# ML estimates for possibly hypothetical materials (not calculations)

BaSnAuZn (R3m, no. 160) | ML-DFT (r2SCAN) | ε′(633 nm) -2.0
CaNiCuAs2 (I-4m2) | ML-DFT (r2SCAN) | ε′(633 nm) -1.0
BaAl2Si2 (C2/m) | ML-DFT (r2SCAN) | ε′(633 nm) 18.0
Hf2Mg3 (P4/m) | ML-DFT (r2SCAN) | ε′(633 nm) -6.0
CuMo (P2$_1$/m, no. 11) | ML-DFT (r2SCAN) | ε′(633 nm) 1.5
Ca2TiCu3 (R-3m) | ML-DFT (r2SCAN) | ε′(633 nm) -6.6
SrMg$_3$Sn$_2$ (C2/m, no. 12) | ML-DFT (r2SCAN) | ε′(633 nm) 10.6
TiZrSb (Pmmn) | ML-DFT (r2SCAN) | ε′(633 nm) 0.6
SrAuGa$_5$ (P4/mmm, no. 123) | ML-DFT (r2SCAN) | ε′(633 nm) -17.7
Au$_5$Zn (R32, no. 155) | ML-DFT (r2SCAN) | ε′(633 nm) -15.6
Gd$_2$Zr$_7$Al$_3$N$_{12}$ (P3m1, no. 156) | ML-DFT (r2SCAN) | ε′(633 nm) -2.1
BaNi$_6$Ge$_3$In (P$\bar{6}$m2, no. 187) | ML-DFT (r2SCAN) | ε′(633 nm) -3.8